ML estimates for known or invented materials (not calculations)

ML-r2SCAN meta-GGA run on AlCuGaPd3 (space group P21/m) finished: maximum plasma frequency = 6.38 eV
ML-r2SCAN meta-GGA run on CaGe3La (space group Cmcm) finished: maximum plasma frequency = 3.97 eV
ML-r2SCAN meta-GGA run on NTi5Zr3 (space group P63/mcm) finished: maximum plasma frequency = 2.79 eV
ML-r2SCAN meta-GGA run on Ca8Ir2Pt (space group Immm) finished: maximum plasma frequency = 3.21 eV
ML-r2SCAN meta-GGA run on Ga2Sc7Te2 (space group Imm2) finished: maximum plasma frequency = 2.07 eV
ML-r2SCAN meta-GGA run on Bi2Mg8Pd (space group Immm) finished: maximum plasma frequency = 4.56 eV
ML-r2SCAN meta-GGA run on Ag2Cr (space group Pnma) finished: maximum plasma frequency = 4.51 eV
ML-r2SCAN meta-GGA run on Ge3Te2 (space group P-3m1) finished: maximum plasma frequency = 1.91 eV
ML-r²SCAN+rVV10 run on As2Li3Pd3Te8 (space group Pmn21) finished: maximum plasma frequency = 2.70 eV
ML-r2SCAN meta-GGA run on Ni2P2Sm (space group I4/mmm) finished: maximum plasma frequency = 4.78 eV
ML-r2SCAN meta-GGA run on GeMn4Ni4Sn3 (space group P2/m) finished: maximum plasma frequency = 4.28 eV
ML-r2SCAN meta-GGA run on LaPd2Ti (space group R-3m) finished: maximum plasma frequency = 4.28 eV
ML-r2SCAN meta-GGA run on Au2Ni4Sr (space group I4/mmm) finished: maximum plasma frequency = 3.55 eV
ML-r2SCAN meta-GGA run on zirconium dialuminide (ZrAl2) (space group Cmmm) finished: maximum plasma frequency = 4.07 eV
ML-r2SCAN meta-GGA run on Ba2NNiZn (space group P4/mmm) finished: maximum plasma frequency = 4.36 eV
ML-r2SCAN meta-GGA run on Y2Ga3Mg (space group Fmmm) finished: maximum plasma frequency = 4.04 eV